Machine-learning estimates, not calculations

{"compound": "P-3m1 Hf2N2S(01-11) on P21/m HfS3(001)", "method": "ML-estimated r2SCAN+rVV10", "work of separation W_sep [J/m^2]": 0.44}
{"compound": "brownmillerite-type dicalcium aluminate (010) with an orthorhombic ditungsten carbide (010) overlayer", "method": "ML-estimated r2SCAN+rVV10", "remark": "this method failed a lab check: work of separation", "work of separation W_sep [J/m^2]": 2.41}
{"compound": "Cmcm HfSi2(010) on P-31c Ti3O(0001)", "method": "ML-estimated r2SCAN+rVV10", "work of separation W_sep [J/m^2]": 5.11}
{"compound": "fcc platinum(111) with a hexagonal tantalum diboride (10-12) overlayer", "method": "ML-estimated r2SCAN+rVV10", "work of separation W_sep [J/m^2]": 4.72}
{"compound": "monoclinic gallium telluride (20-1) with a hexagonal Ta3AlC2(0001) overlayer", "method": "ML-estimated r2SCAN+rVV10", "remark": "this method failed a lab check: work of separation", "work of separation W_sep [J/m^2]": 1.35}
{"compound": "silica(110) (I-42d) with a bcc niobium(100) overlayer", "method": "ML-estimated r2SCAN+rVV10", "remark": "this method failed a lab check: work of separation", "work of separation W_sep [J/m^2]": 2.19}
{"compound": "hexagonal aluminum nitride (11-20) with a L12 ScRh3(110) overlayer", "method": "ML-estimated r2SCAN+rVV10", "remark": "this method failed a lab check: work of separation", "work of separation W_sep [J/m^2]": 2.31}
{"compound": "orthorhombic cobalt digermanide (110) with a rutile ruthenium dioxide (101) overlayer", "method": "ML-estimated r2SCAN+rVV10", "work of separation W_sep [J/m^2]": 2.37}
{"compound": "Pm-3m Sc3InN(110) on Im-3m Fe(100)", "method": "ML-estimated r2SCAN+rVV10", "work of separation W_sep [J/m^2]": 2.77}
{"compound": "Im-3m V(100) on P63/mmc Ru(0001)", "method": "ML-estimated r2SCAN+rVV10", "work of separation W_sep [J/m^2]": 5.21}
{"compound": "cubic zinc selenide (100) with a C15 ZrW2(100) overlayer", "method": "ML-estimated r2SCAN+rVV10", "remark": "this method failed a lab check: work of separation", "work of separation W_sep [J/m^2]": 3.38}
{"compound": "C2/m Ni3Sn4(20-1) on R-3m CuInO2(01-12)", "method": "ML-estimated r2SCAN+rVV10", "remark": "this method failed a lab check: work of separation", "work of separation W_sep [J/m^2]": 1.08}
{"compound": "Cu3Au(111) coating on rock salt-structured titanium carbide (110)", "method": "ML-estimated r2SCAN+rVV10", "remark": "this method has passed no lab check, and failed one on pairs that react", "work of separation W_sep [J/m^2]": 3.63}
{"compound": "P-3m1 Ta2C(10-10) on Pmmn CuTe(001)", "method": "ML-estimated r2SCAN+rVV10", "work of separation W_sep [J/m^2]": 2.52}
{"compound": "cubic SiC2N4(110) with a hexagonal niobium disilicide (10-10) overlayer", "method": "ML-estimated r2SCAN+rVV10", "remark": "this method failed a lab check: work of separation", "work of separation W_sep [J/m^2]": 0.87}
{"compound": "rhombohedral RbTbS2(10-14) with a cubic lead telluride (111) overlayer", "method": "ML-estimated r2SCAN+rVV10", "work of separation W_sep [J/m^2]": 0.42}
{"compound": "cubic ytterbium(100) with a L10 platinum manganese (001) overlayer", "method": "ML-estimated r2SCAN+rVV10", "work of separation W_sep [J/m^2]": 2.74}
{"compound": "cubic titanium nitride (100) with a bcc vanadium(111) overlayer", "method": "ML-estimated r2SCAN+rVV10", "work of separation W_sep [J/m^2]": 3.79}
{"compound": "La(111) on Li2SiO3(100) (lithium metasilicate structure)", "method": "ML-estimated r2SCAN+rVV10", "remark": "this method failed a lab check: a work of adhesion's change between two substrates", "work of separation W_sep [J/m^2]": 0.69}
{"compound": "P4132 Ta3Al2C(110) on Pm-3m NiAl(110)", "method": "ML-estimated r2SCAN+rVV10", "work of separation W_sep [J/m^2]": 3.47}
{"compound": "fcc platinum(111) with an orthorhombic dicobalt silicide (100) overlayer", "method": "ML-estimated r2SCAN+rVV10", "work of separation W_sep [J/m^2]": 4.19}
{"compound": "β-Ta2N(0001) with a CsCl-type NdCd(111) overlayer", "method": "ML-estimated r2SCAN+rVV10", "work of separation W_sep [J/m^2]": 3.53}
{"compound": "cubic carbon(100) with a CsCl-type NdZn(100) overlayer", "method": "ML-estimated r2SCAN+rVV10", "remark": "this method failed a lab check: work of separation", "work of separation W_sep [J/m^2]": 4.32}
{"compound": "cubic trimolybdenum silicide (111) with a cubic YPd3(111) overlayer", "method": "ML-estimated r2SCAN+rVV10", "work of separation W_sep [J/m^2]": 3.32}
{"compound": "hexagonal nickel antimonide (10-11) with a tetragonal yttrium disilicide (001) overlayer", "method": "ML-estimated r2SCAN+rVV10", "work of separation W_sep [J/m^2]": 2.77}
{"compound": "β-K2SO4(100) with a cubic zinc selenide (110) overlayer", "method": "ML-estimated r2SCAN+rVV10", "work of separation W_sep [J/m^2]": 0.31}
{"compound": "monoclinic tantalum ditelluride (20-1) with a L12 NbRh3(111) overlayer", "method": "ML-estimated r2SCAN+rVV10", "work of separation W_sep [J/m^2]": 1.84}
{"compound": "orthorhombic scandium monosilicide (010) with a cubic BaMoO3(100) overlayer", "method": "ML-estimated r2SCAN+rVV10", "work of separation W_sep [J/m^2]": 2.54}
{"compound": "cubic zirconia(111) with a cubic FeNi3(111) overlayer", "method": "ML-estimated r2SCAN+rVV10", "remark": "this method failed a lab check: work of separation", "work of separation W_sep [J/m^2]": 1.25}
{"compound": "rhombohedral boron(10-11) with a silica(101) (I-42d) overlayer", "method": "ML-estimated r2SCAN+rVV10", "work of separation W_sep [J/m^2]": 3.25}
{"compound": "orthorhombic Y3TaO7(100) with an orthorhombic Gd3NbO7(100) overlayer", "method": "ML-estimated r2SCAN+rVV10", "work of separation W_sep [J/m^2]": 2.17}
{"compound": "P6/mmm TiB2(10-11) on P41212 TeO2(101)", "method": "ML-estimated r2SCAN+rVV10", "remark": "this method failed a lab check: work of separation", "work of separation W_sep [J/m^2]": 1.79}